Wherever a method is named below, the value is a machine-learned estimate of what it would give, not a calculation or measurement. Some random noise has been added.

The interface segregation energy (lowest-energy interface site minus semiconductor bulk site) that ML-r²SCAN assigns to an interstitial N atom at an interface site in the scandium monogermanide/SiGe(001) stack (remark: an idealized interface) is about -3.0 eV.
Going by ML-r²SCAN, the dopant segregation energy for Pd at an interstitial site at the scandium (hcp)/germanium(001) interface (remark: an idealized interface) should be -2.0 eV.
When the a-Ta$_{0.6}$Si$_{0.4}$O$_{2.3}$/silicon(001) interface with Be substituting for Si (remark: an idealized interface; a learned potential made the glass) is treated with ML-r²SCAN, the energy of segregation (dopant at the optimal interface site minus dopant in the semiconductor) is -0.9 eV.
As for the beryllium (hcp)/SiGe(001) heterointerface hosting the S_Si substitutional defect (remark: an idealized interface), the bulk-to-interface segregation energy with ML-r²SCAN comes out at about -2.3 eV.
The ML-r²SCAN value of the segregation energy (minimum dopant energy over interface sites minus its energy within the semiconductor) for an interface between tungsten disilicide (MoSi2 type) and silicon(001) containing one In atom in place of a host Si atom (remark: an idealized interface) is -1.4 eV.
